Surrogate-model predictions

Compound  Symmetry  Case  Functional  Result
monoclinic hafnium(IV) oxide  P2₁/c, monoclinic  Na(Hf)–Na(Hf)  estimated HSE06  complex binding energy for Fermi level at the host's own trapped hole's level (energy cost of separating the pair) 0.26 eV
4H-carborundum  -  P(Si)–Niᵢ  ML-predicted HSE06  complex binding energy for P(Si)¹⁺ + Niᵢ¹⁺ -> (P(Si)-Niᵢ)²⁺ (energy cost of separating the pair) -0.51 eV
β-Ga2O3  C2/m  Ge on Ga's site next to interstitial N  surrogate HSE06  complex binding energy for neutral pair from neutral constituents (energy cost of separating the pair) 1.91 eV